Estimates, from a fitted model

For each compound: ML-estimated mean atomic volume [Å³]; ML-estimated thermal conductivity λ [W/mK]; ML-estimated Young modulus [GPa]
Ta21B6W2, 15.13 20.4 341
Lu2CrC3, 12.49 10.5 243
Sr3BAsO3, 19.59 2.54 86
Ca2Pb6Ir3F25, 14.79 0.71 57
GeGaTb, 20.4 15.2 116
NaTeNO5, 13.17 2.04 53
barium praseodymium bismuth bromide (Ba2PrBiBr6), 35.5 0.414 29.0
Eu2Au17, 18.64 53 76
SeCoSi (P-62m, hexagonal), 14.92 8.4 218
Pd2.4Ir0.6MnH7 (P63/mmc), 8.56 12.0 78
Fe4SN2Se2, 14.34 5.3 118
Cs4K2YSi2O8, 19.70 0.83 51
K2V2BaO7, 16.72 1.54 44.5
dysprosium strontium nickel oxide (Dy2SrNiO5), 13.05 2.48 185
Sc2FeSi2Co5 (P4/mbm), 12.88 12.3 215